Surrogate-model predictions

rutile GeO2, pair made of the Co interstitial and the Cl interstitial
functional: surrogate HSE06 hybrid DFT
pair binding energy for Cl(i)⁺ + Co(i)³⁺ ⇌ (Cl(i)-Co(i))⁴⁺ (positive means attraction): -0.58 eV

ordered Hf0.5Zr0.5O2 in Pc, pair made of a Si-for-Zr substitution and an In-for-Zr substitution, compositionally ordered alloy
functional: ML-predicted HSE06 hybrid DFT
pair binding energy for In(Zr)⁻ + Si(Zr)⁺ ⇌ (In(Zr)-Si(Zr))⁰ (positive means attraction): 0.43 eV

h-BN in P63/mmc, pair made of a La-for-B substitution and an Al-for-B substitution
functional: surrogate HSE06 hybrid DFT
pair binding energy for Al(B)⁰ + La(B)⁺ ⇌ (Al(B)-La(B))⁺ (positive means attraction): 0.78 eV

InP, pair made of an O-for-P substitution and an As-for-In substitution
functional: ML-HSE06 hybrid DFT
pair binding energy for neutral defects (positive means attraction): 1.18 eV

GaSb, pair made of a Mn-for-Ga substitution and a F-for-Sb substitution
functional: ML-predicted HSE06 hybrid DFT
pair binding energy for F(Sb)⁻ + Mn(Ga)⁻ ⇌ (F(Sb)-Mn(Ga))²⁻ (positive means attraction): 0.57 eV

beta-Ga2O3, pair made of the Na interstitial and a Ca-for-Ga substitution
functional: ML-predicted HSE06 hybrid DFT
pair binding energy for Ca(Ga)⁰ + Na(i)⁺ ⇌ (Ca(Ga)-Na(i))⁺ (positive means attraction): 0.31 eV

wurtzite GaN in P63mc, Ta on Ga's site next to interstitial Be
functional: ML-predicted HSE06 hybrid DFT
pair binding energy for Ta(Ga)⁰ + Be(i)²⁺ + e⁻ ⇌ (Ta(Ga)-Be(i))⁺ (positive means attraction): 0.79 eV

wurtzite ZnO in P63mc, Cl on O's site next to Si on O's site
functional: surrogate HSE06 hybrid DFT
pair binding energy for Cl(O)⁺ + Si(O)⁴⁺ ⇌ (Cl(O)-Si(O))⁵⁺ (positive means attraction): -1.37 eV

C in Fd-3m, pair made of the Li interstitial and substitutional N
functional: ML-HSE06 hybrid DFT
pair binding energy for neutral defects (positive means attraction): 3.65 eV

ZnSe, pair made of a Zn vacancy and an Al-for-Zn substitution
functional: estimated HSE06 hybrid DFT
pair binding energy for neutral defects (positive means attraction): 2.39 eV

molybdenite (MoS2) in P63/mmc, pair made of a P-for-S substitution and a Na-for-Mo substitution
functional: ML-predicted HSE06 hybrid DFT
pair binding energy for Na(Mo)²⁻ + P(S)⁻ ⇌ (Na(Mo)-P(S))³⁻ (positive means attraction): -0.41 eV

zinc-blende Si0.5Ge0.5, pair made of the Mn interstitial and an Au-for-Si substitution, compositionally ordered alloy
functional: ML-predicted HSE06 hybrid DFT
pair binding energy for Au(Si)⁰ + Mn(i)⁺ ⇌ (Au(Si)-Mn(i))⁺ (positive means attraction): 1.1 eV

Si, pair made of the Mn interstitial and the C interstitial
functional: ML-predicted HSE06 hybrid DFT
pair binding energy for EF = Ev + Eg/2 (positive means attraction): 2.13 eV

InGaZnO4 in P2/m, B on Ga's site next to Ti on Zn's site, an ordered alloy
functional: surrogate HSE06 hybrid DFT
pair binding energy for neutral defects (positive means attraction): 0.22 eV

4H-SiC, pair made of a Sn-for-C substitution and an In-for-Si substitution
functional: ML-estimated HSE06 hybrid DFT
pair binding energy for neutral defects (positive means attraction): 0.88 eV

low quartz (SiO2), pair made of the Na interstitial and a Sr-for-Si substitution
functional: surrogate HSE06 hybrid DFT
pair binding energy for neutral defects (positive means attraction): 6.94 eV